Surrogate-model predictions

LiCl(100) deposited on CaO$_2$(001); surrogate r²SCAN+rVV10; work of separation 0.28 J/m²
VB(111) deposited on Nb$_2$Se(100); surrogate r²SCAN+rVV10; work of separation 2.72 J/m²
Cu$_2$MgSiS$_4$(010) deposited on BaSe$_3$(100); surrogate r²SCAN+rVV10; work of separation 0.42 J/m²
Cs$_2$GeF$_6$(110) deposited on Mg$_3$Nb$_6$O$_{11}$(11-20); surrogate r²SCAN+rVV10; work of separation 0.88 J/m²
Ti$_2$InN(0001) deposited on HfB$_2$(0001); surrogate r²SCAN+rVV10; work of separation 7.85 J/m²
P6/mmm TiB2(10-12) on Fm-3m PbSe(111); surrogate r²SCAN+rVV10 (remark: this method failed a lab check: work of separation); work of separation 2.18 J/m²